Calculated results with some random noise added

* zinc-blende GaAs (F-43m), substitutional As on the Ga sublattice next to Si on the Ga site: approximate HSE06 E_B (neutral) 0.11 eV
* SiGe, ordered as zinc blende (the real alloy is random), C_Si substitutional defect with As at a site normally held by Si as its nearest neighbour: approximate HSE06 (remark: As_Si–C_Si(+1) can rearrange into a lower defect; C_Si(0) can rearrange into a lower defect) binding energy (positive if they attract) (Fermi level at the valence band's top) -0.1 eV
* monoclinic HfO2, complex of an empty Hf lattice site and a single F atom replacing O at nearest-neighbour separation: approximate HSE06 (remark: the host may rearrange around F_O–v_Hf(0); the host may rearrange around v_Hf(-1)) energy released by the reaction F_O(+1) + v_Hf(-1) → F_O–v_Hf(0) 1.1 eV
* beta-Ga2O3, Zr-on-Ga substitution next to In at a site normally held by Ga: approximate HSE06 neutral binding energy 0.16 eV
* bulk 2H-WS2, complex of Re occupying one W site and a single O atom replacing S at nearest-neighbour separation: approximate HSE06 (remark: the donor level of Re_W is probably too deep) binding energy of the +1 complex -0.68 eV
* HfZrO4 (Pc), substitutional yttrium on the hafnium sublattice paired with an Y_Zr substitution, an ordered alloy: approximate HSE06 (remark: the host may rearrange around Y_Hf–Y_Zr(+2); the host may rearrange around Y_Hf(+1); the host may rearrange around Y_Zr(+1)) equilibrium binding energy at the host's own trapped hole's level 0.86 eV
* alpha-quartz SiO2 (P3221), one B atom in place of a host Si atom with P occupying one Si site as its nearest neighbour: approximate HSE06 fixed-charge binding energy (q = 0) 1.76 eV
* wurtzite AlN (P63mc), Ga substituting for Al paired with a Ge atom occupying an Al site: approximate HSE06 charge-neutral pair binding energy 0.46 eV
* wurtzite GaN, Al on Ga's site next to Mn on Ga's site: approximate HSE06 binding energy associated with Al_Ga(0) + Mn_Ga(+2) → Al_Ga–Mn_Ga(+2) -0.18 eV
* zinc-blende GaSb, Te substituting for Sb as a nearest neighbour of a single Sb vacancy: approximate HSE06 (remark: Te_Sb–v_Sb(0) can rearrange into a lower defect; the host may rearrange around Te_Sb–v_Sb(0); Te_Sb–v_Sb can rearrange into a lower defect; v_Sb can rearrange into a lower defect) binding energy (positive if they attract) (between neutral defects) 0.57 eV
* β-Si3N4, Al_Si-H_i pair: approximate HSE06 binding energy (Fermi level at the valence band's top) 0.51 eV
* 4H-SiC (P63mc), Sc on Si's site next to Sc on Si's site: approximate HSE06 binding energy for all-neutral constituents -0.03 eV
* θ-Al2O3 (C2/m), single N atom replacing O adjacent to a single O vacancy: approximate HSE06 binding energy of the -1 complex 0.22 eV
* zinc-blende ZnSe (F-43m), Cl occupying one Se site as a nearest neighbour of H at an interstitial site: approximate HSE06 (remark: Cl_Se–H_i(+2) is lower with its parts further apart) energy released by the reaction Cl_Se(+1) + H_i(+1) → Cl_Se–H_i(+2) -0.98 eV
* anatase TiO2 (I41/amd), Al on Ti's site next to Y on Ti's site: approximate HSE06 (remark: the host may rearrange around Al_Ti–Y_Ti(+1); a lower state of Al_Ti–Y_Ti(+1) may be missing; the host may rearrange around Y_Ti(+1)) fixed-charge binding energy for Al_Ti(0) + Y_Ti(+1) → Al_Ti–Y_Ti(+1) 0.89 eV
* bixbyite In2O3, Mo_In-Zr_In pair: approximate HSE06 binding energy evaluated at the conduction band's bottom -0.5 eV
* diamond, S on C's site next to S on C's site: approximate HSE06 pair binding energy (S_C(-1) + S_C(-1) → S_C–S_C(-2)) 3.24 eV
* wurtzite BeO, Li on Be's site next to a vacancy of O: approximate HSE06 binding energy (positive if they attract) (Li_Be(-1) + v_O(+2) → Li_Be–v_O(+1)) 1.77 eV
* MgO (Fm-3m), Ga_Mg-V_O complex: approximate HSE06 binding energy (positive if they attract) (Ga_Mg(+1) + v_O(+1) → Ga_Mg–v_O(+2)) -0.25 eV
* rhombohedral LaAlO3, Mg_Al-Sr_La pair: approximate HSE06 binding energy in the neutral charge state 0.48 eV
* HfSiO4 (I41/amd), Si on Hf's site next to interstitial H: approximate HSE06 complex binding energy for total charge +1 1.16 eV
* silicon, nearest-neighbour pair of one Cu atom in an interstitial position and a single Zn atom replacing Si: approximate HSE06 energy lowering upon pairing, Zn_Si(-1) + Cu_i(+1) → Zn_Si–Cu_i(0) 1.1 eV
* m-ZrO2, complex of a Ga_Zr substitution and a nitrogen atom occupying an oxygen site: approximate HSE06 charge-neutral pair binding energy 2.2 eV
* 2H-MoS2, Cl on S's site next to a vacancy of S: approximate HSE06 charge-neutral pair binding energy 1.09 eV